README: all listed values are machine-learned estimates of what the stated method would give and should not be cited as calculations or measurements. Some random noise has been added.

Surrogate HSE06 binding energy for the Cr_Si substitutional defect adjacent to Mn at an interstitial site in Si (Fd-3m) (remark: all defects neutral): 2.32 eV.
Surrogate r2SCAN predicts the separation energy per unit area (after relaxation, impurity kept on the side that minimizes the energy) for Pt3Sn(111)/quartz-type SiO2(0001) with 8.5e14 F atoms per square centimetre between film and substrate (remark: not checked against measurements) to be 0.2 J/m².
The table lists the surrogate r2SCAN minimum segregation energy (interface minus semiconductor interior, at the most favourable site) for interstitial Ta in the interfacial region of HfSi/SiGe(110) (remark: an idealized interface) as -3.75 eV.
Density functional theory with surrogate HSE06 puts the pair binding energy (energy of the isolated neutral defects minus that of the neutral pair) for the first-neighbour pair formed by C substituting for Sb and N at a site normally held by Sb in GaSb at 0.03 eV.
The short answer is that the surrogate HSE06 binding energy (energy released when two neutral defects form a neutral pair) for the 1NN complex of one H atom in place of a host Se atom with one C atom in place of a host Se atom in monolayer MoSe2 is about 1.2 eV.
The predicted segregation energy for the Mn interstitial at the buried interface of amorphous ErLaO3-covered Si(001) (remark: an idealized interface; a learned potential made the glass), using surrogate r2SCAN, is about -1.6 eV.
[surrogate r2SCAN] The bulk-to-interface segregation energy for one Mo atom in an interstitial position at the Na (bcc)/SiGe(110) interface (remark: an idealized interface) is -0.9 eV.
